Approximate values from a learned model for possibly hypothetical materials (not simulated directly):

Crystal, Method, Rigid work of separation [J m⁻²]
monolayer PdS2 on As(01-12), ML-r2SCAN+rVV10, 0.34
1L-MoS2 in contact with Ru(10-11), ML-r2SCAN+rVV10, 1.86
monolayer MoS2 on TiN(100), ML-r2SCAN+rVV10, 0.78
1L-GaSe in contact with VS2, ML-r2SCAN+rVV10, 0.27
1L-MoSi2N4 in contact with Sn(100), ML-r2SCAN+rVV10, 0.32
1L-WSe2 in contact with Nb2CS2, ML-r2SCAN+rVV10, 0.36
1L-Bi2Te3 in contact with Tl(10-10), ML-r2SCAN+rVV10, 0.45
monolayer ZrSe3 on Ag(100), ML-r2SCAN+rVV10, 1.18
1L-GaTe in contact with Ti(0001), ML-r2SCAN+rVV10, 1.76
monolayer BiOBr on V(110), ML-r2SCAN+rVV10, 1.06
1L-PbI2 in contact with TiN(110), ML-r2SCAN+rVV10, 1.61
1L-PtSe2 in contact with NiAl(110), ML-r2SCAN+rVV10, 1.09